Estimated by a model fitted to DFT

Task: estimate the ML-predicted HSE06 result for B on Al's site next to Mo on Al's site in wurtzite AlN (P63mc).
Answer: complex binding energy (energy released on pairing) for EF at midgap 0.33 eV

Task: estimate the surrogate HSE06 result for the Cd-S pair (Cd_Hf–S_O) in polar orthorhombic hafnium oxide (Pca2₁, #29).
Answer: complex binding energy (energy released on pairing) for neutral pair from neutral constituents 3.47 eV

Q: What does ML-estimated HSE06 give for the Bi-Mg pair (Bi_C–Mg_Si) in 4H-silicon carbide?
A: The complex binding energy (energy released on pairing) for EF at the VBM is 1.82 eV.

Task: estimate the ML-predicted HSE06 result for the S-F pair (S_N–Fᵢ) in gallium nitride.
Answer: complex binding energy (energy released on pairing) for S_N⁺ + Fᵢ⁺ -> (S_N–Fᵢ)²⁺ -0.28 eV

Q: What does ML-predicted HSE06 give for the B-F pair (B_Zr–F_O) in HZO (Pc, #7) (ordered alloy) (remark: shallow levels aren't counted)?
A: The (2+/+) level relative to the valence band maximum is 0.7 eV.

Q: What does surrogate HSE06 give for the Ag-Co pair (Ag_Si–Coᵢ) in silicon?
A: The complex binding energy (energy released on pairing) for EF at midgap is 0.88 eV.

Q: What does ML-estimated r²SCAN give for vacancy-mediated Cd diffusion on the Zr sublattice in zirconia (P2₁/c, #14) (monoclinic, q = -6)?
A: The migration barrier is 2.15 eV.

Task: estimate the surrogate HSE06 result for the F-Ni pair (F_O–Niᵢ) in α-alumina (remark: shallow levels aren't counted).
Answer: (2−/3−) level relative to the valence band maximum 8.05 eV

Task: estimate the ML-predicted HSE06 result for the Nb-Ti pair (Nb_Sn–Ti_Sn) in tetragonal rutile tin dioxide (remark: shallow levels aren't counted).
Answer: (2+/+) level relative to the valence band maximum 0.09 eV

Task: estimate the ML-predicted HSE06 result for the C-Sr pair (C_O–Sr_Si) in low quartz (silica).
Answer: complex binding energy (energy released on pairing) for C_O⁻ + Sr_Si²⁻ -> (C_O–Sr_Si)³⁻ -1.29 eV

Q: What does ML-HSE06 give for Lu on Ga's site next to N on O's site in beta-Ga2O3 (C2/m) (remark: shallow levels aren't counted)?
A: The (2+/+) level relative to the valence band maximum is 1.14 eV.

Q: What does estimated HSE06 give for the Al-Cl pair (Al_Ti–Cl_O) in anatase titanium dioxide (I4₁/amd, #141) (remark: shallow levels aren't counted)?
A: The (2+/0) level relative to the valence band maximum is 1.31 eV.

Task: estimate the surrogate HSE06 result for the Mn-N pair (Mn_Mo–N_S) in 2H-molybdenum disulfide (remark: shallow levels aren't counted).
Answer: (−/2−) level's depth below the conduction band minimum 0.04 eV

Q: What does ML-estimated r²SCAN give for vacancy-mediated I diffusion on the O sublattice in tin monoxide (P4/nmm, #129) (tetragonal, q = +3)?
A: The migration barrier is 1.79 eV.

Q: What does ML-predicted r²SCAN give for interstitial B (Bᵢ) diffusion in indium oxide (Ia3̄, #206) (bixbyite, q = -1)?
A: The migration barrier is 1.93 eV.

Task: estimate the surrogate HSE06 result for the C-Zn pair (C_Ga–Zn_Ga) in gallium phosphide.
Answer: complex binding energy (energy released on pairing) for C_Ga⁰ + Zn_Ga⁻ -> (C_Ga–Zn_Ga)⁻ 0.16 eV

Q: What does estimated HSE06 give for the Ge-Mg pair (Ge_Cu–Mg_Cu) in cuprite cuprous oxide (remark: shallow levels aren't counted)?
A: The (2+/+) level relative to the valence band maximum is 0.94 eV.

Task: estimate the estimated HSE06 result for the vacancy-Mn pair (V_B–Mnᵢ) in c-boron nitride.
Answer: complex binding energy (energy released on pairing) for neutral pair from neutral constituents 8.17 eV

Task: estimate the estimated HSE06 result for the C-Sn pair (C_Si–Sn_Si) in β-silicon nitride (P6₃/m, #176).
Answer: complex binding energy (energy released on pairing) for neutral pair from neutral constituents 0.45 eV